Machine-learning estimates, not calculations

The Li_Ti-V_Ti pair in anatase TiO2 (I41/amd) was studied in ML-estimated HSE06 (remark: shallow levels aren't counted), where its charge transition level (-3/-7) below the conduction band minimum equals 1.47 eV.
Within ML-predicted HSE06, B on Ga's site next to S on O's site in β-Ga2O3 (C2/m) (remark: shallow levels aren't counted) is found to have a ε(+2/0) measured down from the conduction band edge of 2.43 eV.
Substitutional gallium on the lanthanum sublattice paired with a manganese atom occupying a lanthanum site in hexagonal La2O3 was studied in ML-HSE06 (remark: shallow levels aren't counted), where its transition level below conduction band (+2/+1) equals 4.51 eV.
Within ML-HSE06, the P_C-Mn_i complex in 4H-SiC (remark: shallow levels aren't counted) is found to have a E_C − ε(+3/+2) of 2.63 eV.
The Br_O-Sn_Hf complex in monoclinic HfO2 was studied in ML-estimated HSE06 (remark: shallow levels aren't counted), where its +1/-1 thermodynamic level below the CBM equals 1.46 eV.
Within surrogate HSE06, the nearest-neighbour pair of an extra C atom between lattice sites and As substituting for Te in zinc-blende CdTe (remark: shallow levels aren't counted) is found to have a distance of the +1/-1 level below the conduction band of 0.52 eV.
Te on O's site next to a vacancy of O in orthorhombic Si2N2O was studied in surrogate HSE06 (remark: shallow levels aren't counted), where its +3/+2 transition level relative to the CBM (downward) equals 6.51 eV.
Within surrogate HSE06, Li occupying one Zr site with the Ca_Hf substitutional defect as its nearest neighbour in HfZrO4 (Pc) (an ordered alloy) (remark: shallow levels aren't counted) is found to have a -3/-5 level below the conduction band minimum of 3.4 eV.